Approximate values from a learned model for real and hypothetical materials (not simulated directly)

With ML-r2SCAN+rVV10, we obtain for amorphous La37Hf33Ti16Ta14 oxide (remark: a learned potential made the glass) a mass per unit volume of 7.19 g/cm3.
Calculations on sodium hexafluoroplatinate (Na2PtF6) (P42/mnm) with ML-HSE06 yield an optical permittivity ε_opt of 2.13.
With ML-r2SCAN+rVV10, we obtain for amorphous HfO2-ZrO2-Al2O3 (molar ratio 58.7:32.6:8.7) (remark: a learned potential made the glass) an elastic modulus (E) of 147 GPa.
With ML-HSE06 + SOC, we obtain for the junction between Al0.5Ga0.5Sb and zinc telluride grown on GaAs(001) (remark: this method failed a lab check) a conduction band offset Ec(ZnTe) − Ec(Al0.5Ga0.5Sb) of 0.41 eV.
With ML-r2SCAN+rVV10, we obtain for amorphous Ge43Te26Sb19Se12 (remark: a learned potential made the glass) an elastic modulus (E) of 33.2 GPa.
Calculations on CsPr(SO4)2 (Pnna) with ML-r2SCAN yield an optical permittivity ε_opt of 2.64.
Calculations on At4Cl8K3Rb6Tl3 (I4/mmm) with ML-r2SCAN+rVV10 yield a ΔEf of -1.76 eV atom⁻¹.
Calculations on copper(I) chloride (110) on a copper indium diselenide (101) substrate with ML-r2SCAN+rVV10 with HSE06 band edges yield a valence band offset Ev(CuCl) − Ev(CuInSe2) of -0.27 eV.
With ML-PBEsol, we obtain for Ti3Pd4Si4 (Pm) a modulus of rigidity (G) of 73 GPa.
Calculations on tungsten disulfide (0001) on lanthanum gallate (110), coincidence cell 3 with ML-r2SCAN+rVV10 (remark: this method failed a lab check) yield a separation work of 0.36 J/m^2.
Calculations on amorphous Ca0.42Si0.35Lu0.23O0.99N0.31 with ML-r2SCAN (remark: a learned potential made the glass) yield a zero-frequency dielectric constant of 12.2.
With ML-r2SCAN+rVV10, we obtain for CeCu2Se4Tl2 (C2/m) an electron effective mass m* of 22.8 m0.